| formula | space group | case | functional | remark | result |
|---|---|---|---|---|---|
| Ba₃SeTe₂ | Immm | - | ML-r²SCAN | - | ion-clamped dielectric constant 5.12 |
| YF₃ | Pnma | O_F, in the growth that favours it most | ML-r2SCAN with HSE06 band edges | further charges may be stable | E_form (E_F at midgap) 0.76 eV |